Surrogate-model predictions

{"formula": "beta-Si3N4", "case": "Sr_Si-In_Si complex", "xc": "estimated HSE", "E_bind (positive if bound) for Fermi energy at the conduction band edge [eV]": -1.05}
{"formula": "monoclinic HfO2", "sg": "P21/c", "case": "Y on Hf's site next to a vacancy of Hf", "xc": "ML-HSE", "E_bind (positive if bound) for Y_Hf^-1 + V_Hf^+1 → (Y_Hf–V_Hf)^0 [eV]": 0.67}
{"formula": "theta-Al2O3", "case": "Ga_Al-Cd_Al complex", "xc": "ML-estimated HSE", "E_bind (positive if bound) for Fermi energy at the conduction band edge [eV]": 0}
{"formula": "monoclinic ZrO2", "sg": "P21/c", "case": "O_i-Re_Zr complex", "xc": "ML-estimated HSE", "E_bind (positive if bound) for Re_Zr^0 + O_i^-2 → (Re_Zr–O_i)^-2 [eV]": 0.15}
{"formula": "α-quartz SiO2", "case": "Cu_i-Nb_Si complex", "xc": "ML-predicted HSE", "E_bind (positive if bound) for Nb_Si^+1 + Cu_i^+1 → (Nb_Si–Cu_i)^+2 [eV]": -0.76}
{"formula": "ordered Hf0.5Zr0.5O2", "sg": "Pc", "case": "Cu_i-C_O complex, compositionally ordered alloy", "xc": "estimated HSE", "E_bind (positive if bound) for Fermi level at the host's own trapped hole's level [eV]": -2.36}
{"formula": "wurtzite GaN", "sg": "P63mc", "case": "B on Ga's site next to interstitial Co", "xc": "ML-HSE", "E_bind (positive if bound) for Fermi energy at the valence band edge [eV]": 1.34}
{"formula": "cubic GaAs", "case": "N_i-Te_As complex", "xc": "ML-predicted HSE", "E_bind (positive if bound) for Te_As^+1 + N_i^-1 → (Te_As–N_i)^0 [eV]": 0.57}